ML-r²SCAN predicts that amorphous SiO2/HfO2 with an oxide layer of 75% Po and 25% Ca (remark: a learned potential made the glass; this method failed a lab check; the HfO2 is largely crystalline) has a threshold shift of -0.87 V.